Rough figures, taken from calculations and perturbed at random

The nitrogen–gallium complex (N_O–Ga_In) in bixbyite In₂O₃ was studied in approximate HSE06, where its transition level above valence band (0/-1) equals 2.19 eV.